Machine-learning estimates, not calculations

formula; theory; remark; result
Pd(111) on Mo5Si3(101) (W5Si3 structure); ML-estimated r²SCAN+rVV10; this method has passed no lab check, and failed one on pairs that react; interfacial cleavage energy 4.51 J m-2
Mg-terminated cubic perovskite-type KMgF3(001) covered by Re(0001); ML-estimated r²SCAN+rVV10; this method failed a lab check: a work of adhesion's change between two substrates; interfacial cleavage energy 0.54 J m-2
rhombohedral CaMgC2O6(10-14) covered by orthorhombic MoP2(010); ML-estimated r²SCAN+rVV10; this method failed a lab check: work of separation; work of separation (WoS) 0.32 J m-2
orthorhombic YSi(010) covered by cubic TmAu(111); ML-estimated r²SCAN+rVV10; -; work of separation (WoS) 2.15 J m-2
orthorhombic TaNi3(001) covered by orthorhombic Ru5Si3(100); ML-estimated r²SCAN+rVV10; -; work of separation (WoS) 4.66 J m-2
trigonal Mg3Nb6O11(01-12) covered by fcc Cu(110); ML-estimated r²SCAN+rVV10; this method failed a lab check: work of separation; work of separation (WoS) 1.72 J m-2
P-421c Pd4Se(100) on P-6m2 WN(0001); ML-estimated r²SCAN+rVV10; -; work of separation (WoS) 4.98 J m-2
Fm-3m TiC(100) on Pm-3m PrB6(111); ML-estimated r²SCAN+rVV10; -; work of separation (WoS) 1.79 J m-2